Rough figures, taken from calculations and perturbed at random

Crystal & Space group & System & Theory & Remark & Result \\
\hline
HfO$_4$Zr & Pc & W$_\text{Hf}$-Si$_\text{Hf}$ associate, chemically ordered alloy & approximate HSE06 & - & pair binding energy (> 0 is attractive) for (Si$_\text{Hf}$-W$_\text{Hf}$)$^{+}$ from Si$_\text{Hf}^{0}$ + W$_\text{Hf}^{+}$ 0.6 eV \\
zincblende GeSi & - & H$_\text{i}$-P$_\text{Si}$ associate, chemically ordered alloy & approximate HSE06 & P_Si–H_i(+2) can rearrange into a lower defect; P_Si(+1) can rearrange into a lower defect & pair binding energy (> 0 is attractive) for (P$_\text{Si}$-H$_\text{i}$)$^{2+}$ from P$_\text{Si}^{+}$ + H$_\text{i}^{+}$ -0.37 eV \\
InP & - & Cd$_\text{In}$-Cd$_\text{In}$ associate & approximate HSE06 & - & pair binding energy (> 0 is attractive) for (Cd$_\text{In}$-Cd$_\text{In}$)$^{-}$ from Cd$_\text{In}^{-}$ + Cd$_\text{In}^{-}$ + h⁺ 0.05 eV \\
m-HfO$_2$ & - & Si$_\text{Hf}$-N$_\text{O}$ associate & approximate HSE06 & - & pair binding energy (> 0 is attractive) for (N$_\text{O}$-Si$_\text{Hf}$)$^{-}$ from N$_\text{O}^{-}$ + Si$_\text{Hf}^{0}$ 0.85 eV \\